Estimated by a model fitted to DFT

[estimated HSE06] anatase TiO2 (I4_1/amd, No. 141), complex of iron incorporated on the titanium sublattice and calcium incorporated on the titanium sublattice (Fe_Ti–Ca_Ti) (remark: shallow levels aren't counted): (-3/-2) level relative to the valence band maximum = 1.7 eV
[surrogate HSE06] wurtzite GaN, complex of magnesium incorporated on the gallium sublattice and lanthanum incorporated on the gallium sublattice (Mg_Ga–La_Ga) (remark: shallow levels aren't counted): (-1/0) level relative to the valence band maximum = 0.8 eV
[surrogate HSE06] monoclinic ZrHfO4 (Pc, No. 7), complex of an iron interstitial defect and manganese incorporated on the hafnium sublattice (Fe_i–Mn_Hf), an ordered alloy (remark: shallow levels aren't counted): (0/+1) level relative to the valence band maximum = 2.61 eV
[estimated HSE06] 4H-SiC, complex of a chlorine interstitial defect and oxygen incorporated on the carbon sublattice (Cl_i–O_C) (remark: shallow levels aren't counted): (+1/+3) level relative to the valence band maximum = 0.4 eV